Estimates, from a fitted model

For each compound: ML-estimated Vickers hardness [gigapascals]; ML-estimated formation enthalpy [eV/atom]
TmGeOs | 6.6 -0.67
CaMg(GeO3)2 | 7.2 -2.60
In7Mn3 | 2.49 -0.04
Pt3W | 5.1 -0.24
V0.6Ir0.4 | 7.4 -0.39
Tl2SrGeSe5 | 1.49 -0.79
CsEr2Ag3Se5 | 1.38 -1.24
Ta0.22Nb0.78C | 16.7 -0.73
cubic EuAl6 (space group Pm-3m, no. 221) | 3.62 -0.25
Ca0.8Sr0.2Sb2O4 | 3.17 -2.05
C2Mo | 28.7 -0.06
PdPb0.799Co0.141O2 | 3.81 -0.92
Al2Cr | 5.1 -0.16
Pt3.19Rh2.81 | 0.79 0.00
Li2TeC2 | 2.39 -0.23
Tb3B12H10C4 | 6.2 -0.38
SbNb6 | 6.1 -0.17
Ir4H2BS3 | 7.1 -0.32
ordered Hf0.5Ti0.5N | 22.3 -1.87
Mn0.95Co0.05 | 6.3 -0.07
Nb0.22Zr0.78 | 2.15 -0.05
HoMnS3 | 3.46 -1.63
NiSiSe | 7.6 -0.45
Si3Ga4 (space group Fd-3m) | 5.9 -0.03